# Machine-learning estimates for real and hypothetical materials

compound & method & remark & interfacial work of separation [J/m²] \\
\hline
silver chloride (110) on thallium(I) oxide (0001) & ML-r2SCAN+rVV10 & this method failed a lab check & 0.57 \\
PdCoO2(01-12) on barium telluride (100) & ML-r2SCAN+rVV10 & this method failed a lab check & 0.93 \\
TbZn(110) on ScPtSb(110), coincidence cell 2 & ML-r2SCAN+rVV10 & this method failed a lab check & 2.28 \\
hexagonal cobalt(0001) on Y2MoO6(100) & ML-r2SCAN+rVV10 & this method failed a lab check & 1.30 \\
Ti2InN(0001) on trigonal silica(01-11) & ML-r2SCAN+rVV10 & this method failed a lab check & 2.63 \\
P6/mmm ZrB2(0001) on P42/nmc ZrO2(001) & ML-r2SCAN+rVV10 & this method failed a lab check & 2.92 \\
potassium fluoride (100) on InGaN2(010) [wurtzite (10-10)] & ML-r2SCAN+rVV10 & this method failed a lab check & 0.67 \\
indium phosphide (100) on germanium(100) & ML-r2SCAN+rVV10 & this method failed a lab check & 1.90 \\
Fm-3m Th(111) on P-3m1 SrZn2As2(10-11) & ML-r2SCAN+rVV10 & this method failed a lab check & 1.39 \\
TiW(110) [bcc (110)] on triclinic HZO(001) [baddeleyite (001)] & ML-r2SCAN+rVV10 & this method failed a lab check & 2.70 \\
tantalum dioxide (100) on magnesium stannide (111), coincidence cell 3 & ML-r2SCAN+rVV10 & this method failed a lab check & 0.86 \\
LaRh2(100) on PZT 50/50 (110) [perovskite (100)] & ML-r2SCAN+rVV10 & this method failed a lab check & 2.56 \\
protactinium(110) on barium metasilicate (001), coincidence cell 2 & ML-r2SCAN+rVV10 & this method failed a lab check & 0.77 \\
cubic cadmium selenide (110) on tin selenide (100) (Pnma) & ML-r2SCAN+rVV10 & this method failed a lab check & 0.29 \\
R-3 ZnTiO3(0001) on P-3m1 HfSe2(0001) & ML-r2SCAN+rVV10 & this method failed a lab check & 0.44 \\
P4/nmm CuMnAs(110) on P21/m MoTe2(001) & ML-r2SCAN+rVV10 & this method failed a lab check & 0.82 \\